Hf<sub>2</sub>Ti<sub>3</sub>Fe<sub>5</sub>Ag<sub>10</sub>O<sub>20</sub> (space group P-1, triclinic) was studied in ML-r²SCAN+U, with HSE06's ε∞, where its static dielectric constant equals 17.3.
Hg<sub>2</sub>MgZnS<sub>4</sub> (space group I-42m, tetragonal) was studied in ML-r²SCAN, where its static dielectric constant equals 12.8.
Ba<sub>2</sub>NiHf<sub>4</sub>O<sub>10</sub>Br<sub>2</sub> (space group P-1, triclinic) was studied in ML-r²SCAN+U and HSE06, where its static dielectric constant equals 14.2.
Ba3Ga3Si5Se5 (space group Cm) was studied in ML-r²SCAN and r²SCAN+rVV10, where its static dielectric constant equals 13.9.
Within ML-r²SCAN, Mg3CdO4 (space group P-43m) is found to have a static dielectric constant of 6.6.
Within ML-r²SCAN, CaDy<sub>2</sub>O<sub>4</sub> (space group Pnma, orthorhombic) is found to have a static dielectric constant of 25.1.
B<sub>2</sub>Si<sub>2</sub>O<sub>7</sub> (space group Fd-3m, cubic) was studied in ML-r²SCAN0, where its static dielectric constant equals 9.6.
niobium pentoxide (space group P4<sub>2</sub>/mbc, tetragonal) was studied in ML-r²SCAN+U, where its static dielectric constant equals 29.1.
Ga3AlP4 (space group I-42m) was studied in ML-HSEsol, where its static dielectric constant equals 10.5.
InCrTeS<sub>6</sub> (space group P-31c, trigonal) was studied in ML-r²SCAN+U and HSE06, where its static dielectric constant equals 18.8.
ScInRu<sub>2</sub>O<sub>8</sub> (space group P-3m1, trigonal) was studied in ML-r²SCAN+U, where its static dielectric constant equals 19.8.
Sr<sub>2</sub>VO<sub>4</sub>Br (space group Pbcm, orthorhombic) was studied in ML-r²SCAN, where its static dielectric constant equals 9.5.